Machine-learning estimates, not calculations

| compound | system | method | fixed-charge binding energy (q = -1) [eV] |
|---|---|---|---|
| zinc-blende GaAs | complex of carbon substituting for arsenic and a N_i interstitial | estimated HSE06 | 0.65 |